Surrogate-model predictions

{"compound": "Pm-3m YAg(110) on R-3m Ba2NF(10-14)", "method": "estimated r²SCAN+rVV10", "remark": "this method failed a lab check: work of separation", "work of separation [J/m²]": 1.17}
{"compound": "Fm-3m TaC(100) on Fm-3m Li2O(111)", "method": "estimated r²SCAN+rVV10", "remark": "this method failed a lab check: work of separation", "work of separation [J/m²]": 0.68}